Task: estimate the ML-DFT-r2SCAN result for Zr3Sc (space group No. 44).
Answer: E_f 0.0 eV/atom

Task: estimate the ML-r²SCAN with HSE06 band edges result for the Rh2Si/6H-SiC(000-1) interface (remark: this method failed a lab check).
Answer: n-type Schottky barrier 1.0 eV

Q: What does ML-DFT-r2SCAN give for glassy Fe0.76Ta0.07Ti0.05B0.12 (remark: a learned potential made the glass; the modulus is about 15% above a fully relaxed glass's)?
A: The modulus of elasticity is 153 GPa.

Q: What does ML-r²SCAN+rVV10 give for SrMgPBr (space group R-3m)?
A: The effective mass (holes) is 1.8 m_0.

Task: estimate the ML-r²SCAN+rVV10 with HSE06 band edges result for Cd on the Te site in Sc2CdTe4 (space group No. 227) (in the growth limit that most favours this defect) (remark: further charges may be stable).
Answer: formation energy with the Fermi level at midgap 1.5 eV

Q: What does ML-DFT-r2SCAN give for glassy W0.52Co0.06Sr0.04B0.38 (remark: a learned potential made the glass)?
A: The density ρ is 14.1 g/cm³.

Q: What does ML-DFT-r2SCAN give for a (010) slab of Ca15CdGe16O48 (space group No. 8)?
A: The γ_surf is 1.4 J/m2.

Q: What does an ML model of the study of a defect (r²SCAN, against HSE06's band edges) give for the Ag interstitial in silicon dioxide (SiO2) (space group No. 15) (remark: further charges may be stable)?
A: The E_f(defect) at E_F = (E_V + E_C)/2 for the most favorable chemical potentials is 2.7 eV.

Q: What does ML-DFT-r2SCAN give for tricalcium arsenate (Ca3(AsO4)2) (space group No. 15)?
A: The effective mass (holes) is 6 m_0.

Q: What does ML-r²SCAN+rVV10 with HSE06 band edges give for a substitutional Te impurity at the vanadium site in vanadium triiodide (VI3) (space group No. 148) (remark: further charges may be stable)?
A: The charge-state transition level (1+/0) referenced to the VBM is 0.7 eV.

Task: estimate the ML-DFT-r2SCAN result for a-SiO2/a-HfO2 (oxide layer: 50% Nd + 50% Ti) (remark: a learned potential made the glass; this method failed a lab check; the HfO2 is largely crystalline).
Answer: ΔV_th -0.30 V

Q: What does ML-r²SCAN with HSE06 band edges give for N on O's site in Ca4Si2O7F2 (space group P21/c) (remark: further charges may be stable)?
A: The acceptor ionization energy (0/1-) is 2.6 eV.

Task: estimate the ML-DFT-r2SCAN result for gallium monoiodide (GaI) (space group No. 26).
Answer: electron effective mass m* 0.3 m_0

Task: estimate the ML-DFT-r2SCAN result for Rh4YGe (space group No. 65).
Answer: plasma frequency 4.2 eV

Q: What does ML-r²SCAN+rVV10 with HSE06 band edges give for P63/mmc Ti2AlC(0001) on Pbam Ca2SnO4(101) (remark: this method failed a lab check)?
A: The n-type Schottky barrier is 0.5 eV.

Q: What does ML-HSE06 with spin–orbit coupling give for In0.875Al0.125As0.25P0.75/InAs, strained to AlAs (001) (remark: this method failed a lab check)?
A: The E_v(In0.875Al0.125As0.25P0.75) - E_v(InAs) is -0.5 eV.

Task: estimate the ML-r²SCAN+rVV10 result for Au3AgCu4V4Ba4S16 (space group No. 82).
Answer: bulk modulus B_0 52 GPa

Q: What does ML-DFT-r2SCAN give for TaPt2 on AlAs(110)?
A: The interfacial energy is 0.9 J/m2.

Q: What does ML-DFT-r2SCAN give for a (001) slab of GaZr (space group No. 63)?
A: The γ_surf is 1.9 J/m2.

Task: estimate the ML-DFT-r2SCAN result for amorphous La71Ta21Hf8 oxide (remark: a learned potential made the glass).
Answer: ε_s 24

Task: estimate the ML-r²SCAN+rVV10 result for Ru2Si(001) deposited on HfS3(001) (remark: this method failed a lab check).
Answer: work of interfacial separation 1.4 J/m2

Q: What does ML-r²SCAN+rVV10 give for a (11-20) slab of InZnAsS (space group No. 160)?
A: The IP is 5.3 eV.

Task: estimate the ML-DFT-r2SCAN result for a (010) slab of Zn5CN2 (space group No. 21).
Answer: E_vac − E_F 4.2 eV

Task: estimate the ML-DFT-r2SCAN result for In5Gd3O12 (space group No. 160) (300 K).
Answer: κ_L (isotopically pure) 6 W m-1 K-1

Task: estimate the ML-DFT-HSE06 result for Si3Te2I6O (space group No. 11).
Answer: predicted bandgap energy 2.3 eV

Task: estimate the ML-DFT-r2SCAN result for a dilute Sb solute in face-centered cubic elemental silver.
Answer: heat of solution ΔH_sol from the pure element 0.2 eV

Q: What does ML-DFT-r2SCAN give for Hf2Al2O7 (space group No. 227)?
A: The directionally averaged lattice thermal conductivity κ_l at 300 K for a monoisotopic composition (Peierls–Boltzmann equation, r2SCAN) is 2.8 W m-1 K-1.

Q: What does ML-r²SCAN+rVV10 with HSE06 band edges give for Zn(0001)/ML MoSi2N4 (remark: this method failed a lab check)?
A: The n-type Schottky barrier is 0.3 eV.

Q: What does ML-r²SCAN+rVV10 give for ZrB2(11-20) deposited on ScN(100) (remark: this method failed a lab check)?
A: The work of interfacial separation is 2.2 J/m2.

Task: estimate the ML-r²SCAN+rVV10 result for Cd3Mg3Te4Se4 (space group No. 2) (300 K).
Answer: κ_L (isotopically pure) 1.2 W m-1 K-1

Q: What does ML-r²SCAN+rVV10 give for Ag2Sr4Ge2Te7O3 (space group No. 2)?
A: The bulk modulus B_0 is 37 GPa.

Q: What does ML-DFT-r2SCAN give for K2Ti2Ge (space group C2221)?
A: The r2SCAN plasma frequency is 1.5 eV.